Estimates from a network trained on simulations (not simulated directly).

Formula & Symmetry & System & Functional & Remark & Result \\
\hline
Sr2CdP2WO9 & Cm & - & ML-r²SCAN & - & average LTC at 300 K excluding isotope scattering, from r2SCAN Boltzmann transport calculations 1.40 W/(m K) \\
Li$_3$SnO$_3$(OH) & No. 11 & - & ML-r2SCAN+rVV10 & - & m$_h$* 3.9 m_e \\
Zr$_2$CuN & No. 194 & (10$\bar{1}$0) slab & ML-r²SCAN & - & vacuum work function 3.36 eV \\
Tm5InZn2 & I4/mcm & - & ML-r²SCAN & 4f levels left out & estimated E$_g$ 0.00 eV \\
LiVO$_3$ & No. 148 & vanadium vacancy diffusion, ion charge: 1, path: the easiest & ML-HSE06 on a learned potential's paths & - & E$_{mig}$ 1.75 eV \\
ML HfSe$_2$ on a Mg(10$\bar{1}$0) electrode & - & - & ML-r2SCAN+rVV10 & - & unrelaxed interfacial cleavage energy 0.64 J m-2 \\
Li$_2$Ba$_2$AsP & No. 187 & substitutional Pm on the Li site & ML-HSE06 & further charges may be stable; 4f levels left out & transition level ε(-/0) measured from the VBM 1.63 eV \\
amorphous Sb62Zn38 oxide & - & - & ML-r2SCAN+rVV10 & a learned potential made the glass & Young modulus 93 GPa \\
BaZrAs2 & R3m & - & ML-HSE06 with spin-orbit coupling & - & estimated E$_g$ 0.00 eV \\
junction between PbSnO$_3$ and KTaO$_3$, strained to SrZr$_{0.75}$Sn$_{0.25}$O$_3$ (001) & - & - & an ML model of a dielectric-dependent hybrid + spin-orbit coupling & this method failed a lab check & valence band offset ΔE$_v$ (positive if lower in the second layer) 0.38 eV \\
CaScAsO & No. 186 & - & ML-r²SCAN & without LO-TO splitting & maximum zone-center phonon frequency (no LO-TO splitting) 532 cm-1 \\
junction between GaSb and Al$_{0.75}$Ga$_{0.25}$N$_{0.4375}$P$_{0.5625}$, strained to In$_{0.4375}$Al$_{0.5625}$As$_{0.5}$P$_{0.5}$ (001) & - & - & ML-HSE06 + spin-orbit coupling & this method failed a lab check & conduction band offset ΔE$_c$ (positive if lower in the first layer) -0.32 eV \\
Be(10$\bar{1}$0)/trigonal SiO$_2$(10$\bar{1}$0) interface & - & - & ML-r2SCAN+rVV10 with HSE06 band edges & this method failed a lab check & electron Schottky barrier 3.03 eV \\
junction between Al$_{0.1875}$Ga$_{0.8125}$As$_{0.4375}$P$_{0.5625}$ and Ga$_{0.375}$In$_{0.625}$P, strained to InAs (001) & - & - & ML-HSE06 + spin-orbit coupling & this method failed a lab check & conduction band offset ΔE$_c$ (positive if lower in the first layer) 0.00 eV \\
amorphous Ga0.6Ta0.4O1.9 on 4H-SiC & - & - & ML-r2SCAN with hybrid band edges & a learned potential made the glass; this method failed a lab check & conduction band offset ΔE$_c$ (positive if lower in the semiconductor) 0.30 eV \\
CsSmS$_2$ & No. 166 & - & ML-r2SCAN and r2SCAN+rVV10 & - & static dielectric constant κ 12.2 \\